Properties predicted by machine learning for possibly hypothetical materials:

Cu4TlNaFr2Ge4Se12 [#103], temperature: 300 by ML-r2SCAN => Tr(κ_L)/3 of the isotopically pure material at 300 K (BTE, r2SCAN functional) 0.281 W/(m·K)
Al6TiBaSbTe9 [#119] by ML-HSE06 => predicted E_gap 1.21 eV
InNbLu2Ge2O12 [#33] by ML-r2SCAN => bulk modulus K 177 GPa
Y2BaSi3O10 [#11], Ba–Y exchange defect, charge: 0 by ML-r2SCAN => swap energy ΔE_swap for two nearby atoms 2.49 eV
calcium tungstate (001) covered by nickel(111) by ML-r2SCAN+rVV10 (remark: this method failed a lab check) => W_sep 0.82 J m-2
MnGeO3 [R-3] by ML-r2SCAN+U => conduction-band effective mass 0.32 m_0
Pt7Ni6Fe14Dy9 [#166] by ML-r2SCAN => bulk modulus K 134 GPa
MgIr2(213) [#139] by ML-PBEsol => surface formation energy 2.24 J m-2
CoCd2AgF8 [#65] by ML-r2SCAN+U => ħω_p 0.79 eV
glassy Si0.84N0.12O0.04 (density 2.511 g/cm³) by ML-r2SCAN+rVV10 (remark: a learned potential made the glass) => Young's modulus 130 GPa
barium oxide (001) covered by aluminum(111) by ML-r2SCAN+rVV10 (remark: this method failed a lab check) => W_sep 0.94 J m-2
ZrTe3 on ZnO(0001) by ML-r2SCAN with HSE06 band edges (remark: this method failed a lab check) => electron barrier height -0.77 eV
In4Sr18Ge11 [#139], neutral Sr vacancy, Sr-rich by ML-r2SCAN => formation energy 1.52 eV
mercury sulfide [#154] by ML-r2SCAN+rVV10 => average linear thermal expansion coefficient at 300 K 18.8 10⁻⁶/K
ordered CdTe0.2S0.8 [#160] by ML-r2SCAN+rVV10 => shear modulus 15.4 GPa
V2Fe2CoCdO10 [#31], Cd vacancy by ML-DD-RSH-CAM (remark: further charges may be stable) => (0/-1) level relative to the valence band maximum 1.70 eV